Machine-learning estimates, not calculations

- γ-Ni(111) on WC-type ZrTe(10-10): surrogate r2SCAN+rVV10 work of separation 1.73 J/m²
- P4/mbm Mo3B2(100) on Fm-3m VN(100): surrogate r2SCAN+rVV10 work of separation 3.23 J/m²